Sr3Se2Te (Immm), calculated at 300 K | ML-r2SCAN+rVV10 | monoisotopic lattice thermal conductivity 7.9 W/(m K)
Ba3LaCuAs4 (Cm) | ML-r2SCAN+rVV10 | lattice contribution to the thermal conductivity at 300 K (directional average, single isotope per element, r2SCAN + BTE) 1.74 W/(m K)
In2GeS (I-42d) | ML-r2SCAN+rVV10 | lattice contribution to the thermal conductivity at 300 K (directional average, single isotope per element, r2SCAN + BTE) 8.0 W/(m K)
NaGa5O8 (P21/c), at 300 K | ML-r2SCAN meta-GGA | monoisotopic lattice thermal conductivity 3.4 W/(m K)
Mn2P2O6 (Pc), calculated at 300 K | ML-r2SCAN+rVV10 | monoisotopic lattice thermal conductivity 3.05 W/(m K)
C13H10ClNO3S (P-1), calculated at 300 K | ML-r2SCAN meta-GGA | monoisotopic lattice thermal conductivity 1.44 W/(m K)
TlAsSeS3 (P1), calculated at 300 K | ML-r2SCAN+rVV10 | monoisotopic lattice thermal conductivity 0.55 W/(m K)
Ag6Hg3Ge19Se14S14 (P1) | ML-r2SCAN+rVV10 | lattice contribution to the thermal conductivity at 300 K (directional average, single isotope per element, r2SCAN + BTE) 0.53 W/(m K)
Ca12SbTeP9 (I-4) | ML-r2SCAN meta-GGA | lattice contribution to the thermal conductivity at 300 K (directional average, single isotope per element, r2SCAN + BTE) 1.59 W/(m K)
Cs2Pt3S4 (Fmmm), calculated at 300 K | ML-r2SCAN+rVV10 | monoisotopic lattice thermal conductivity 3.4 W/(m K)
SnGe2B6Se8S4 (P21/c), temperature: 300 | ML-r2SCAN+rVV10 | lattice contribution to the thermal conductivity at 300 K (directional average, single isotope per element, r2SCAN + BTE) 1.56 W/(m K)
KScS2 (P63/mmc), calculated at 300 K | ML-r2SCAN meta-GGA | monoisotopic lattice thermal conductivity 5.5 W/(m K)
LiMgCl3 (Pnnm), calculated at 300 K | ML-r2SCAN+rVV10 | monoisotopic lattice thermal conductivity 2.20 W/(m K)
Ca2Mn3Sn3Pb4O18 (Pc), at 300 K | ML-r2SCAN+U | monoisotopic lattice thermal conductivity 1.60 W/(m K)
CdInPTe (R3m) | ML-r2SCAN+rVV10 | lattice contribution to the thermal conductivity at 300 K (directional average, single isotope per element, r2SCAN + BTE) 8.3 W/(m K)
C11H22N2S4 (P21), temperature: 300 | ML-r2SCAN meta-GGA | lattice contribution to the thermal conductivity at 300 K (directional average, single isotope per element, r2SCAN + BTE) 0.99 W/(m K)
Nd2Be2GeO7 (P-421m), at 300 K | ML-r2SCAN meta-GGA | monoisotopic lattice thermal conductivity 7.6 W/(m K)
Cs3BiSe2N2 (Pnma), calculated at 300 K | ML-r2SCAN+rVV10 | monoisotopic lattice thermal conductivity 0.39 W/(m K)
Ca2ZrTiO6 (P21/c), calculated at 300 K | ML-r2SCAN meta-GGA | monoisotopic lattice thermal conductivity 4.0 W/(m K)
dizinc stannate (Zn2SnO4) (Imma) | ML-r2SCAN meta-GGA | lattice contribution to the thermal conductivity at 300 K (directional average, single isotope per element, r2SCAN + BTE) 13.0 W/(m K)
Zn2Al2O5 (R3m) | ML-r2SCAN meta-GGA | lattice contribution to the thermal conductivity at 300 K (directional average, single isotope per element, r2SCAN + BTE) 15.8 W/(m K)
Cs2Cd2Se3 (C2/c), temperature: 300 | ML-r2SCAN+rVV10 | lattice contribution to the thermal conductivity at 300 K (directional average, single isotope per element, r2SCAN + BTE) 0.43 W/(m K)
AgLu5Se8 (F-43m), at 300 K | ML-r2SCAN+rVV10 | monoisotopic lattice thermal conductivity 1.96 W/(m K)
CaMgGaF7 (C2/c), calculated at 300 K | ML-r2SCAN+U | monoisotopic lattice thermal conductivity 2.65 W/(m K)
MgCoS2 (P63/mmc), calculated at 300 K | ML-r2SCAN+rVV10 | monoisotopic lattice thermal conductivity 6.1 W/(m K)
Ge2SeTe (Pmc21) | ML-r2SCAN+rVV10 | lattice contribution to the thermal conductivity at 300 K (directional average, single isotope per element, r2SCAN + BTE) 2.23 W/(m K)
NaTi4AgO9 (P-3c1) | ML-r2SCAN meta-GGA | lattice contribution to the thermal conductivity at 300 K (directional average, single isotope per element, r2SCAN + BTE) 2.40 W/(m K)
LiGeP2S6 (C2/c), calculated at 300 K | ML-r2SCAN+rVV10 | monoisotopic lattice thermal conductivity 1.37 W/(m K)
yttrium molybdate (Y2Mo3O12) (Pba2), calculated at 300 K | ML-r2SCAN meta-GGA | monoisotopic lattice thermal conductivity 1.03 W/(m K)
Ba3ThMg7Te12 (Cmcm), temperature: 300 | ML-r2SCAN meta-GGA | lattice contribution to the thermal conductivity at 300 K (directional average, single isotope per element, r2SCAN + BTE) 0.66 W/(m K)
NaMn2NS (P4mm), calculated at 300 K | ML-r2SCAN meta-GGA | monoisotopic lattice thermal conductivity 6.0 W/(m K)
Nd8O9Se3 (C2/m), calculated at 300 K | ML-r2SCAN meta-GGA | monoisotopic lattice thermal conductivity 5.1 W/(m K)